- a-Ti0.53Si0.22Zr0.14Sr0.11Ox: ML-r²SCAN (remark: a learned potential made the glass) static dielectric constant 17
- a-TiHfZrOx (Ti:Hf:Zr = 73:24:3): ML-r²SCAN (remark: a learned potential made the glass) static dielectric constant 27